Estimates for ideal, clean interfaces

* I$\bar{4}$2m V$_{3}$S(110)/Immm Na$_{2}$PtO$_{2}$(010) stack: estimated r2SCAN+rVV10 (remark: this method failed a lab check: work of separation) work of separation W$_{sep}$ 1.67 J m⁻²
* P$\bar{3}$m1 Ta$_{2}$C(0001)/P6$_{3}$mc PbI$_{2}$(0001) stack: estimated r2SCAN+rVV10 (remark: this method failed a lab check: work of separation) work of separation W$_{sep}$ 0.74 J m⁻²
* Fm$\bar{3}$m InTe(100)/Pnma AlO$_{2}$H(100) stack: estimated r2SCAN+rVV10 (remark: this method failed a lab check: work of separation) work of separation W$_{sep}$ 0.37 J m⁻²
* F$\bar{4}$3m LiZnN(110)/Fm$\bar{3}$m CdF$_{2}$(111) stack: estimated r2SCAN+rVV10 work of separation W$_{sep}$ 1.27 J m⁻²
* P6$_{3}$/mmc Ti$_{2}$AlC(0001)/4H SiC(0001)B stack: estimated r2SCAN+rVV10 (remark: this method failed a lab check: work of separation) work of separation W$_{sep}$ 6.49 J m⁻²
* I4/mmm NbPd$_{3}$(001)/P4$_{2}$/mnm MoO$_{2}$(100) stack: estimated r2SCAN+rVV10 work of separation W$_{sep}$ 3 J m⁻²
* Fd-3m ScNi2(110) on Pm-3n V3Sn(100): estimated r2SCAN+rVV10 work of separation W$_{sep}$ 4.13 J m⁻²
* Pm$\bar{3}$m LuPd(111)/P2$_{1}$/m TiS$_{3}$(001) stack: estimated r2SCAN+rVV10 (remark: this method failed a lab check: work of separation) work of separation W$_{sep}$ 2.07 J m⁻²
* I$\bar{4}$2d CuBS$_{2}$(110)/P4$_{2}$/nmc ZrO$_{2}$(001) stack: estimated r2SCAN+rVV10 work of separation W$_{sep}$ 1.06 J m⁻²
* F-43m AlSb(110) on P-3m1 BaMg2Bi2(0001): estimated r2SCAN+rVV10 work of separation W$_{sep}$ 0.65 J m⁻²
* C2/m CuAl(001) on I4/mmm Pt2Si(100): estimated r2SCAN+rVV10 work of separation W$_{sep}$ 3.09 J m⁻²
* Fm$\bar{3}$m Rh(110)/Amm2 BaTiO$_{3}$(010) stack: estimated r2SCAN+rVV10 (remark: this method failed a lab check: work of separation) work of separation W$_{sep}$ 1.44 J m⁻²
* P6$_{3}$/mmc Mg(10$\bar{1}$0)/I4/mcm Hf$_{2}$Si(101) stack: estimated r2SCAN+rVV10 work of separation W$_{sep}$ 2.06 J m⁻²
* Pm-3m NiAl(110) on F-43m BN(110): estimated r2SCAN+rVV10 (remark: this method failed a lab check: work of separation) work of separation W$_{sep}$ 1.41 J m⁻²
* Pm$\bar{3}$m MgPd(111)/P6$_{3}$/mmc Ti$_{3}$Al(0001) stack: estimated r2SCAN+rVV10 work of separation W$_{sep}$ 3.41 J m⁻²
* Fd$\bar{3}$m ZnFe$_{2}$O$_{4}$(100)/R$\bar{3}$m CuGaO$_{2}$(01$\bar{1}$2) stack: estimated r2SCAN+rVV10 work of separation W$_{sep}$ 1.37 J m⁻²
* P-3m1 PtSe2(0001) on P63/mmc La(0001): estimated r2SCAN+rVV10 work of separation W$_{sep}$ 2.18 J m⁻²
* I4/m Nb$_{4}$N$_{5}$(001)/Pm$\bar{3}$m AuZn(100) stack: estimated r2SCAN+rVV10 work of separation W$_{sep}$ 1.89 J m⁻²
* Fm$\bar{3}$m Cu(100)/R$\bar{3}$c InF$_{3}$(01$\bar{1}$2) stack: estimated r2SCAN+rVV10 (remark: this method failed a lab check: work of separation) work of separation W$_{sep}$ 1.04 J m⁻²
* Pnma MoGe$_{2}$(100)/P6$_{3}$mc CdSe(10$\bar{1}$0) stack: estimated r2SCAN+rVV10 (remark: this method failed a lab check: work of separation) work of separation W$_{sep}$ 1.27 J m⁻²
* R$\bar{3}$ Mo$_{3}$Te$_{4}$(10$\bar{1}$1)/Fd$\bar{3}$m LaNi$_{2}$(100) stack: estimated r2SCAN+rVV10 work of separation W$_{sep}$ 2.26 J m⁻²
* P6$_{3}$/mmc Os(10$\bar{1}$1)/Pm$\bar{3}$m HoTl(100) stack: estimated r2SCAN+rVV10 work of separation W$_{sep}$ 4.22 J m⁻²
* Cmcm FeAl$_{6}$(001)/Fm$\bar{3}$m Cu(100) stack: estimated r2SCAN+rVV10 work of separation W$_{sep}$ 2.96 J m⁻²
* P6$_{3}$/mmc Ti$_{3}$SiC$_{2}$(0001)/P6/mmm LaCu$_{2}$(0001) stack: estimated r2SCAN+rVV10 work of separation W$_{sep}$ 3.71 J m⁻²